## amorphous silicon-carbon-nitrogen-oxygen (47 at.% Si, 19 at.% C, 28 at.% N and 6 at.% O, mass density 2.773 g cm⁻³)
ML-r²SCAN+rVV10 results
remark: a learned potential made the glass
Young's modulus: 238 GPa

## a-B22.9Si18.8O30.9N27.4
ML-r²SCAN+rVV10 results
remark: a learned potential made the glass
Young's modulus: 96 GPa

## amorphous titanium-tungsten-boron-phosphorus alloy (81 at.% Ti, 7 at.% W, 8 at.% B and 4 at.% P)
ML-r²SCAN results
remark: a learned potential made the glass; the modulus is about 15% above a fully relaxed glass's
Young's modulus: 110 GPa

## amorphous Ta45Ga33Ti22 oxide
ML-r²SCAN+rVV10 results
remark: a learned potential made the glass
Young's modulus: 95 GPa

## amorphous arsenic-tellurium-selenium (4 at.% As, 44 at.% Te and 52 at.% Se)
ML-r²SCAN+rVV10 results
remark: a learned potential made the glass
Young's modulus: 16.2 GPa

## a-B3P7
ML-r²SCAN results
remark: a learned potential made the glass; the modulus is about 15% above a fully relaxed glass's
Young's modulus: 82 GPa

## amorphous Fe58B18Sr15Mo9
ML-r²SCAN results
remark: a learned potential made the glass; the modulus is about 15% above a fully relaxed glass's
Young's modulus: 81 GPa

## a-Al29.2Ta7.7O63.1
ML-r²SCAN+rVV10 results
remark: a learned potential made the glass
Young's modulus: 145 GPa

## a-Zr11.9Ta11.6Hf7.8O68.6
ML-r²SCAN+rVV10 results
remark: a learned potential made the glass
Young's modulus: 122 GPa

## amorphous Co83N10Ta7
ML-r²SCAN results
remark: a learned potential made the glass; the modulus is about 15% above a fully relaxed glass's
Young's modulus: 159 GPa

## amorphous Ir57Mn43 oxynitride with 30% N
ML-r²SCAN+rVV10 results
remark: a learned potential made the glass
Young's modulus: 92 GPa

## amorphous tungsten-nickel-platinum alloy (64 at.% W, 28 at.% Ni and 8 at.% Pt)
ML-r²SCAN results
remark: a learned potential made the glass; the modulus is about 15% above a fully relaxed glass's
Young's modulus: 200 GPa

## amorphous cobalt-boron-phosphorus alloy (81 at.% Co, 12 at.% B and 7 at.% P)
ML-r²SCAN results
remark: a learned potential made the glass; the modulus is about 15% above a fully relaxed glass's
Young's modulus: 165 GPa

## amorphous Fe48B47Ge5
ML-r²SCAN results
remark: a learned potential made the glass; the modulus is about 15% above a fully relaxed glass's
Young's modulus: 219 GPa

## amorphous Sb17Sc57Se26
ML-r²SCAN+rVV10 results
remark: a learned potential made the glass
Young's modulus: 67 GPa

## a-Zr16.8Ba17.2Ti5.1O60.9
ML-r²SCAN+rVV10 results
remark: a learned potential made the glass
Young's modulus: 68 GPa

## a-N:H (30 at.% H, mass density 2.836 g cm⁻³)
ML-r²SCAN+rVV10 results
remark: a learned potential made the glass
Young's modulus: 397 GPa

## a-Ga26.6Al8.5Nb3.5O61.4
ML-r²SCAN+rVV10 results
remark: a learned potential made the glass
Young's modulus: 117 GPa

## a-Nb21.6Mg12.2O66.2
ML-r²SCAN+rVV10 results
remark: a learned potential made the glass
Young's modulus: 88 GPa

## a-Si29.2La7.1Ca5.4O26.2N32.1
ML-r²SCAN+rVV10 results
remark: a learned potential made the glass
Young's modulus: 124 GPa

## a-Zr24.9La6.7Y2.1Al1.4O65
ML-r²SCAN+rVV10 results
remark: a learned potential made the glass
Young's modulus: 123 GPa

## a-Hf25.5Si4.4Bi4.1O66
ML-r²SCAN+rVV10 results
remark: a learned potential made the glass
Young's modulus: 121 GPa

## a-In18.7Ga15.2Zr5.1O61
ML-r²SCAN+rVV10 results
remark: a learned potential made the glass
Young's modulus: 113 GPa

## a-Zr17.7Ti9Hf6.7O66.7
ML-r²SCAN+rVV10 results
remark: a learned potential made the glass
Young's modulus: 138 GPa